Surrogate-model predictions for known or invented materials

## Np$_3$Ga$_2$GeS$_6$ [P-1, no. 2]
ML-r2SCAN+rVV10 shifted to the HSE06 gap results
double refraction for 589 nm light: 0.6

## Si$_2$C$_2$H$_3$Cl$_5$ [P-1, no. 2]
ML-r2SCAN+rVV10 shifted to the HSE06 gap results
double refraction for 589 nm light: 0.05

## CsTa₂GaRu₂RhO₁₃ [P1]
ML-r2SCAN+rVV10 shifted to the HSE06 gap results
double refraction for 589 nm light: 0.9

## SrRuWO$_6$ [Imma, no. 74]
ML-r2SCAN shifted to the HSE06 gap results
double refraction for 589 nm light: 1.1

## Mg$_3$SbBO$_3$ [P2$_1$, no. 4]
an ML model of an independent-particle absorption spectrum (r2SCAN, shifted to HSE06's gap) results
double refraction for 589 nm light: 0.3

## RbBaAsSe6 [P-4]
ML-r2SCAN+rVV10 shifted to the HSE06 gap results
double refraction for 589 nm light: 0.4

## Ca$_3$O$_4$F$_2$ [C2/m, no. 12]
ML-r2SCAN+U shifted to the HSE06 gap results
double refraction for 589 nm light: 0.12

## CsV$_5$BS$_9$ [Cm, no. 8]
ML-r2SCAN shifted to the HSE06 gap results
double refraction for 589 nm light: 0.9